# Values estimated by a neural network for materials that may not exist (not first-principles results)

cubic CsYO2 in Fd-3m, No. 227, 300 K
functional: ML-DFT (r2SCAN)
phonon thermal conductivity of the isotopically pure crystal: 5.1 W/m-K

tetragonal In5Te2PS8 in I41md, No. 109
functional: ML-r²SCAN+rVV10
average lattice thermal conductivity κL at room temperature without isotope scattering (Boltzmann transport equation, r2SCAN): 0.96 W/m-K

orthorhombic ordered Mg0.75Hg0.25S in Pmn21, No. 31, 300 K
functional: ML-r²SCAN+rVV10
phonon thermal conductivity of the isotopically pure crystal: 3.6 W/m-K

CuAlGeSe4 in I-4, at 300 K
functional: ML-DFT (r2SCAN)
phonon thermal conductivity of the isotopically pure crystal: 6.6 W/m-K

tetragonal Zn2Al2S5 in I-4m2, No. 119, 300 K
functional: ML-DFT (r2SCAN)
phonon thermal conductivity of the isotopically pure crystal: 13.2 W/m-K

tetragonal Zn4O3Se in I-42m, No. 121, 300 K
functional: ML-DFT (r2SCAN)
phonon thermal conductivity of the isotopically pure crystal: 17.6 W/m-K

triclinic AcFeGe2O7 in P-1, No. 2, 300 K
functional: ML-r²SCAN+U
phonon thermal conductivity of the isotopically pure crystal: 2.98 W/m-K

rhombohedral Ti5Si2Ge5O24 in R-3m, No. 166, temperature: 300
functional: ML-DFT (r2SCAN)
average lattice thermal conductivity κL at room temperature without isotope scattering (Boltzmann transport equation, r2SCAN): 10.6 W/m-K